Machine-learning estimates for possibly hypothetical materials (not calculations).

- AlGeSe in Pccn: ML-r²SCAN+rVV10 predicted change in the smallest direct energy gap per unit volumetric strain 0.94 eV
- CsRb2I3 (cesium rubidium iodide) in P-3m1: ML-r²SCAN + SOC r²SCAN energy gap with spin-orbit interaction 4.26 eV
- La2CuAs2 (lanthanum copper arsenide) in I4/mmm: ML-r2SCAN optical reflectivity R at 550 nm 38.3 %
- Tb3TiAlGa8Pd7 in C2/m: ML-r2SCAN product of bulk resistivity and mean free path (ρ_0λ) along the optimal axis 12.1 ×10⁻¹⁶ Ω m²
- Y2Ga3SiNiPt3 in P21/m: ML-r2SCAN hyperbolic bandwidth 0.000 eV
- Mg-Au compound Mg3Au2 in I4/mmm: ML-r2SCAN free-carrier plasma energy without interband screening 7.74 eV
- TiN(001)/BaO(110) interface: ML-r²SCAN+rVV10 interfacial separation 2.21 angstrom
- Cu/Ge(001): ML-r²SCAN with HSE06 band edges (remark: this method failed a lab check) p-type Schottky barrier 0.10 eV
- Co2MnN3 in Imm2: ML-r2SCAN E 146 GPa
- Cu-In-Ga compound CuInGa3 in P21/m: ML-r2SCAN imaginary part of the interband dielectric function at 2 eV 26.8
- Hf-V-Fe compound HfV3Fe8 in P3m1: ML-r2SCAN transport spin polarization 7 %
- Cu2InAlSe4 in Pmn21: ML-r2SCAN VB1–VB2 splitting 0.005 eV
- Pu-Al compound Pu2Al17 in R-3m: ML-r2SCAN mean atomic volume 17.7 A^3/atom
- In17Mg18SiP36 in Pm: ML-r²SCANh mean atomic volume 23.5 A^3/atom
- Y3Ru2Ge4 (yttrium ruthenium germanide) in Cmmm: ML-r2SCAN imaginary part of the interband dielectric function at 3 eV 12.6
- Pb2Ag3AsO6 in C2/m: ML-r2SCAN infrared intensity I_IR of the strongest IR-active phonon 1916 km/mol